Estimates, from a fitted model

For each compound: ML-estimated energy gap [eV]; ML-estimated volume per atom [Å³]; ML-estimated incompressibility [GPa]; ML-estimated Debye temperature [kelvins]; ML-estimated shear modulus μ [GPa]
YIO (space group P4/nmm) | 4.66, 24, 37, 220, 23.5
V2SbS2I3 (space group Cmcm) | 0.99, 27, 27, 170, 14.6
Ce₂FeReS₆ | 0.59, 20, 76, 280, 35.3
Cs₁.₉Rb₀.₁TeCl₆ (space group Fm3̄m) | 2.82, 32, 13, 140, 6.7
Cs₂AgBiBr₃.₅₄I₂.₄₆ | 2.14, 39, 21, 130, 8.5
Fe(BO2)3 | 3.06, 8.4, 180, 840, 109
Si₀.₉₈Ge₀.₀₂O₂ | 8.50, 12.9, 41, 580, 44.1
Fe0.1649Co0.0051ZrSe2 | 0.44, 24, 50, 230, 26.5
Ba4Al4GeSe12 | 2.53, 29, 32, 210, 17.2
F6GaKRb2 | 8.72, 17.1, 38, 290, 19.4
EuPt(BrO₃)₄ | 2.39, 15.9, 31, 220, 17.1
Rb₂Ag₂SiS₄ | 3.11, 26, 25, 190, 11.5
K2Y2Sb2S9 | 2.07, 26, 30, 230, 15.1
YNiSeO | 0.92, 16.1, 90, 270, 38.1
In1.94Sn0.06O3 | 3.59, 12.8, 180, 420, 63
K₀.₉₈Tl₀.₀₂Cd₄Ga₅Se₁₂ | 2.20, 26, 33, 200, 16.2